Rough figures, taken from calculations and perturbed at random.

Evaluating the binding energy (positive if they attract) (B_Be(-1) + F_O(0) → B_Be–F_O(-1)) for the B-F pair (B<sub>Be</sub>–F<sub>O</sub>) in bromellite (beryllia) (remark: B_Be–F_O can rearrange into a lower defect) with approximate HSE06 gives 2.02 eV.
At the approximate r2SCAN level, the binding energy (positive if they attract) (Al_Hf(-1) + Zr_Hf(0) → Al_Hf–Zr_Hf(-1)) for Al on Hf's site next to Zr on Hf's site in HfO2 (Pca21) is 0.09 eV.
Evaluating the binding energy (positive if they attract) (Fermi level at the valence band's top) for As on N's site next to interstitial Be in wurtzite GaN (P63mc) with approximate HSE06 gives -0.5 eV.
The approximate PBE0 prediction for the binding energy (positive if they attract) (Mo_In(+2) + Sn_In(+1) → Mo_In–Sn_In(+3)) of the Mo-Sn pair (Mo<sub>In</sub>–Sn<sub>In</sub>) in c-indium(III) oxide is about -0.62 eV.
If approximate HSE06 is used for the Ta-H pair (Ta<sub>Hf</sub>–H<sub>i</sub>) in ordered Hf<sub>0.5</sub>Zr<sub>0.5</sub>O<sub>2</sub> (Pc, No. 7, alloy with ordered site occupancy) (remark: some electrons of Ta_Hf–H_i(-6) may be the host's own; Ta_Hf–H_i(-6) may not be converged; the host may rearrange around Ta_Hf–H_i(-6); Ta_Hf(-5) may not be converged), the resulting binding energy (positive if they attract) (Ta_Hf(-5) + H_i(-1) → Ta_Hf–H_i(-6)) is about 0.11 eV.
The binding energy (positive if they attract) (Ta_Zr(0) + Y_Zr(-1) → Ta_Zr–Y_Zr(-1)) that approximate HSE06 assigns to the Ta-Y pair (Ta<sub>Zr</sub>–Y<sub>Zr</sub>) in m-zirconium dioxide is 0.10 eV.
We report the approximate HSE06 binding energy (positive if they attract) (La_Hf(-1) + N_O(-1) → La_Hf–N_O(-2)) for the La-N pair (La<sub>Hf</sub>–N<sub>O</sub>) in ordered Hf<sub>0.5</sub>Zr<sub>0.5</sub>O<sub>2</sub> (Pc, No. 7, alloy with ordered site occupancy) as about -0.1 eV.
Turning to the Si-vacancy pair (Si<sub>Sc</sub>–V<sub>O</sub>) in cubic scandia, the approximate HSE06 binding energy (positive if they attract) (Fermi level at the host's own trapped hole's level) amounts to 0.82 eV.
The approximate r2SCAN number for the binding energy (positive if they attract) (Te_Si(0) + Te_Si(+1) → Te_Si–Te_Si(+1)) of the Te-Te pair (Te<sub>Si</sub>–Te<sub>Si</sub>) in silicon is about 0.90 eV.
Within the approximate PBE0 approximation, the binding energy (positive if they attract) (N_O(-1) + v_Al(-3) → N_O–v_Al(-4)) for the N-vacancy pair (N<sub>O</sub>–V<sub>Al</sub>) in rhombohedral LAO (R-3c, No. 167) takes the value about -1.17 eV.
With exchange and correlation described by approximate HSE06, the binding energy (positive if they attract) (Fermi level at mid-gap) for the C-Sn pair (C<sub>Si</sub>–Sn<sub>Si</sub>) in silicon is 0.04 eV.
The binding energy (positive if they attract) (Fermi level at mid-gap) for the B-vacancy pair (B<sub>Si</sub>–V<sub>N</sub>) in beta-silicon nitride, according to approximate HSE06, is 2.28 eV.
What does approximate HSE06 give for the binding energy (positive if they attract) (Mg_Al(-1) + Mg_Al(0) → Mg_Al–Mg_Al(-1)) of Mg on Al's site next to Mg on Al's site in wurtzite AlN (P63mc)? 0.28 eV.
For a system consisting of La on Hf's site next to N on O's site in monoclinic HfO2 (P21/c) (remark: La_Hf–N_O(+5) may not be converged; N_O(+5) may not be converged), the approximate HSE06 binding energy (positive if they attract) (La_Hf(0) + N_O(+5) → La_Hf–N_O(+5)) is about 0.39 eV.
The approximate PBE0 value of the binding energy (positive if they attract) (Ca_Ga(+1) + In_Ga(0) → Ca_Ga–In_Ga(+1)) for the Ca-In pair (Ca<sub>Ga</sub>–In<sub>Ga</sub>) in β-gallium(III) oxide is -0.1 eV.
[approximate HSE06] The binding energy (positive if they attract) (Fermi level at the valence band's top) for the N-N pair (N<sub>As</sub>–N<sub>As</sub>) in gallium(III) arsenide is -0.29 eV.
For the binding energy (positive if they attract) (Mg_Al(-1) + Zr_Al(+1) → Mg_Al–Zr_Al(0)) for the Mg-Zr pair (Mg<sub>Al</sub>–Zr<sub>Al</sub>) in alpha-aluminum oxide, the approximate r2SCAN value is 0.1 eV.
Going by approximate PBE0, the binding energy (positive if they attract) (Zr_In(+1) + v_In(-3) → Zr_In–v_In(-2)) for the Zr-vacancy pair (Zr<sub>In</sub>–V<sub>In</sub>) in bixbyite indium(III) oxide should be 1.34 eV.
